1. Bi2(SeO3)2(SeO4) (C2/c), S on O's site: ML-DD-RSH-CAM (remark: further charges may be stable) (0/+1) CTL above the VBM 2.76 eV